Machine-learning estimates, not calculations

| compound | functional | remark | ideal work of separation [J m-2] |
|---|---|---|---|
| P63/mcm Ti5Si3(0001) on Fm-3m Ag(111) | ML-predicted r²SCAN+rVV10 | - | 2.35 |
| I4/mcm Fe2B(101) on P41212 SiO2(001) | ML-predicted r²SCAN+rVV10 | this method failed a lab check: work of separation | 1.84 |
| cubic TlCl(110)/cubic YNiBi(110) interface | ML-predicted r²SCAN+rVV10 | - | 1.08 |
| monoclinic TiO(201)/hexagonal SrCuAs(101̄0) interface | ML-predicted r²SCAN+rVV10 | this method failed a lab check: work of separation | 1.55 |
| orthorhombic Cu₃Al(100)/cubic Na₂Te(111) interface | ML-predicted r²SCAN+rVV10 | this method failed a lab check: work of separation | 0.55 |
| cubic ZrO₂(111)/rhombohedral MoS₂(0001) interface | ML-predicted r²SCAN+rVV10 | - | 0.38 |
| MnP-structured NiSi(011) with a Sr(001) overlayer | ML-predicted r²SCAN+rVV10 | this method has passed no lab check, and failed one on pairs that react | 2.24 |
| cubic Ir(111)/rhombohedral RbDyO₂(0001) interface | ML-predicted r²SCAN+rVV10 | this method failed a lab check: work of separation | 0.5 |
| tetragonal Ti₃Ge(110)/rhombohedral ZnSnF₆(011̄2) interface | ML-predicted r²SCAN+rVV10 | this method failed a lab check: work of separation | 2.32 |
| monoclinic ZrTe₃(101̄)/cubic PrHg(110) interface | ML-predicted r²SCAN+rVV10 | - | 1.71 |
| tetragonal YB₄(001)/cubic LuRh₂(100) interface | ML-predicted r²SCAN+rVV10 | - | 4.57 |
| orthorhombic ZrGe₂(021)/tetragonal PdHg(110) interface | ML-predicted r²SCAN+rVV10 | - | 1.87 |
| monoclinic CaAl₄O₇(110)/tetragonal RbAlF₄(100) interface | ML-predicted r²SCAN+rVV10 | - | 1.37 |
| S-terminated 211 MAX-structured Ti₂SC(0001) with a CuPd(110) overlayer | ML-predicted r²SCAN+rVV10 | this method has passed no lab check, and failed one on pairs that react | 1.92 |
| cubic DyH₂(110)/hexagonal Tb(0001) interface | ML-predicted r²SCAN+rVV10 | - | 1.74 |
| Ce(111) on GeO2(0001) (quartz structure) | ML-predicted r²SCAN+rVV10 | this method failed a lab check: a work of adhesion's change between two substrates | 0.82 |